Learned estimates of DFT results for materials that may not exist.

[ML-RPBE] trigonal RbY5FeSi10(01-11) surface [P-3m1]: DFT-RPBE adsorption energy E_ads of O = -1.50 eV
[ML-RPBE] rhombohedral FrK2Au3Bi2(01-12) surface [R-3m]: DFT-RPBE adsorption energy E_ads of O = 1.00 eV
[an ML model of the study of adsorption in HSE06 (starting from r²SCAN+rVV10's structures)] trigonal Ra2Ni2Cu(0001) surface [P-3m1]: adsorption energy E_ads of CO calculated with the HSE06 hybrid functional = -0.65 eV
[ML-RPBE] orthorhombic Sc12Cu5Sn(101) surface [Immm]: *CO adsorption energy ΔE from RPBE = -2.72 eV
[an ML model of the study of adsorption in HSE06+D4 (starting from r²SCAN's structures)] Nb3Cu4Ni2SbCl2 [P4mm], (112) surface: ΔE_ads of O (HSE06-D4) = -1.15 eV
[ML-RPBE] monoclinic YCrO4Cl(11-1) surface [C2/m]: DFT-RPBE adsorption energy E_ads of H = -0.54 eV
[ML-DFT (r2SCAN)] orthorhombic La2Pd2Ga(011) surface [Immm]: Ead of O using r²SCAN = -2.54 eV
[ML-RPBE] tetragonal Al2GeS(110) surface [I-42d]: *H2O adsorption energy ΔE from RPBE = -0.74 eV
[an ML model of the study of adsorption in HSE06 (starting from r²SCAN+rVV10's structures)] tetragonal Cu12ZrSn3(001) surface [P4/mmm]: HSE06 adsorption energy of H = -0.21 eV
[ML-DFT (r2SCAN)] hexagonal NbSi2(11-21) surface [P6222]: energy of adsorption of OOH (r²SCAN meta-GGA) = 1.99 eV
[ML-DFT (r2SCAN)] orthorhombic RbTa3N5(001) surface [Cmcm]: Ead of O using r²SCAN = -0.60 eV
[ML-RPBE] trigonal Sc2TiN3(10-12) surface [P-3m1]: *CO adsorption energy ΔE from RPBE = -0.46 eV
[ML-RPBE] tetragonal Zr5Fe4Au(001) surface [P4/mmm]: DFT-RPBE adsorption energy E_ads of O = -2.48 eV
[ML-RPBE] tetragonal CdPt5Si(102) surface [P4/mmm]: DFT-RPBE adsorption energy E_ads of H = -0.47 eV
[ML-RPBE] As2InC [P63/mmc], (0001) surface: DFT-RPBE adsorption energy E_ads of N = 1.78 eV
[an ML model of the study of adsorption in HSE06 (starting from r²SCAN+rVV10's structures)] cubic Hg3MgTe4(100) surface [P-43m]: HSE06 adsorption energy of O = 1.88 eV
[ML-DFT (r2SCAN)] orthorhombic VPd5Pt6(010) surface [Cmmm]: Ead of S using r²SCAN = -1.87 eV
[an ML model of the study of adsorption in HSE06+D4 (starting from r²SCAN's structures)] monoclinic Nd5NO4(010) surface [P21/m]: E_ads of CO (HSE06+D4) = -1.51 eV
[an ML model of the study of adsorption in HSE06 (starting from r²SCAN's structures)] LaCo2Sn2 [I4/mmm], (112) surface: HSE06 adsorption energy of H = -0.62 eV
[ML-RPBE] MgOs5PtSnGa4 [Imm2], (100) surface: DFT-RPBE adsorption energy E_ads of O = -0.07 eV
[ML-RPBE] tetragonal MnNiSn2(112) surface [P4/mmm]: *NH2 adsorption energy ΔE from RPBE = 0.08 eV
[an ML model of the study of adsorption in HSE06+D4 (starting from r²SCAN's structures)] rhombohedral Na4Ti9Sn4O25(10-14) surface [R-3]: E_ads of OH (HSE06+D4) = 0.33 eV
[ML-DFT (r2SCAN)] tetragonal Au4Ga5(112) surface [P-4c2]: energy of adsorption of H2O (r²SCAN meta-GGA) = -0.54 eV
[ML-BEEF-vdW, on RPBE's structures] orthorhombic Ba2PdZn5(130) surface [Cmcm]: E_ads(H) from BEEF-vdW = -0.20 eV